# Output of a DFT surrogate for materials that may not exist (not first-principles results)

When one germanium and one tin atom with their lattice sites swapped in Mg2Zn6Sn3Ge3P16 in I-4, tetragonal (charge: 0) is calculated with ML-r²SCAN, the energy to exchange two nearby atoms is -0.08 eV. We ran ML-r²SCAN on amorphous silicon aluminum yttrium oxynitride (Si0.58Al0.28Y0.14O0.895N0.597) (remark: a learned potential made the glass) and found that its predicted gap with tail states is 3.46 eV.